# Neural-network predictions for known or invented materials

We ran ML-r2SCAN on a dilute Si solute in Al (Fm-3m) and found that its heat of solution from its element is 0.66 eV.
When R-3m KYS2(10-14) on Ibam Ba2ZnSb2(010), fit 2 is calculated with ML-r2SCAN+rVV10 (remark: this method failed a lab check), the work of separation is 0.56 J/m².
We ran ML-r2SCAN on Ni6ZnS (P4/mmm) and found that its plasma frequency is 2.38 eV.
When F on Te's site in Ge2TeSe (R3m) is calculated with ML-r2SCAN+rVV10 with HSE06 band edges (remark: further charges may be stable), the transition level above valence band (0/-1) is 0.00 eV.
We ran ML-DD-RSH-CAM on Na$_{6}$BaO$_{4}$ (P6$_{3}$mc, no. 186) and found that its predicted band gap is 5.31 eV.
We ran ML-r2SCAN on Ti$_{3}$In$_{2}$ (P312, no. 149) and found that its predicted band gap is 0.00 eV.
We ran ML-G0W0 with spin-orbit coupling on tetragonal GaNpS2 (P4_2) and found that its predicted band gap is 1.05 eV.
We ran ML-r2SCAN+rVV10 on Mg3Ge2Te2 (P-3m1) and found that its bulk modulus is 48.8 GPa.
We ran ML-r2SCAN on the (11-20) surface of Hg6CdZr(BO3)6 (R-3) and found that its surface energy is 0.60 J/m².
When the interface of In$_{0.5}$Ga$_{0.5}$As$_{0.25}$P$_{0.75}$ with ZnCdSe (Zn fraction 0.8125), coherently strained to (001)-oriented Zn$_{0.75}$Cd$_{0.25}$Se is calculated with ML-HSE06 + spin-orbit coupling (remark: this method failed a lab check), the hole barrier from the first layer into the second is 0.55 eV.
When HfVRhAl (F$\bar{4}$3m, no. 216) is calculated with ML-r2SCAN, the bulk modulus is 163 GPa.
When MgSe2 (Pnnm) is calculated with ML-r2SCAN+rVV10, the predicted band gap is 1.51 eV.
When C$_{10}$H$_{8}$Cl$_{4}$N$_{2}$Pt (C2/c, no. 15) is calculated with ML-r2SCAN+rVV10, the hole mass is 7.7 m_e.
When IrBr$_{2}$Cl (C2/m, no. 12) is calculated with ML-r2SCAN+rVV10 (remark: without LO-TO splitting), the top optical phonon is 297 cm⁻¹.
When Ba$_{6}$PN$_{2}$ (C2/m, no. 12) is calculated with ML-r2SCAN, the plasma frequency is 1.31 eV.
We ran ML-r2SCAN on Y$_{2}$ThNi (Pnma, no. 62) and found that its mean linear thermal expansion at 300 K is 9.7 ppm/K.